Estimated by a model fitted to DFT

cubic YH₂ (110)/CaF2-type NiSi₂ (111) interface | surrogate r²SCAN+rVV10 | work of separation W_sep 2 J/m²